# Neural-network predictions

ML-HSE06 with spin–orbit coupling gives Zn0.5Cd0.5Se0.9375Te0.0625/Hg0.125Zn0.875S0.875Se0.125 (substrate: InAs(110)) (remark: this method failed a lab check) a CBO (Hg0.125Zn0.875S0.875Se0.125 relative to Zn0.5Cd0.5Se0.9375Te0.0625) of -0.14 eV.
ML-HSE06 with spin–orbit coupling predicts that Hg0.6875Mg0.3125Se/In0.125Al0.875P0.1875Sb0.8125 on ZnTe(001) (remark: this method failed a lab check) has a CBO (In0.125Al0.875P0.1875Sb0.8125 relative to Hg0.6875Mg0.3125Se) of 1.40 eV.
ML-HSE06 with spin–orbit coupling predicts that Al0.0625Ga0.9375As0.5625Sb0.4375/In0.4375Al0.4375Ga0.125As (substrate: In0.625Ga0.375As(001)) (remark: this method failed a lab check) has a CBO (In0.4375Al0.4375Ga0.125As relative to Al0.0625Ga0.9375As0.5625Sb0.4375) of -0.02 eV.
ML-HSE06 with spin–orbit coupling gives Ge0.1875Si0.8125/Ge0.25Si0.75 (substrate: Si0.125Ge0.875(001)) (remark: this method failed a lab check) a CBO (Si0.75Ge0.25 relative to Si0.8125Ge0.1875) of 0.05 eV.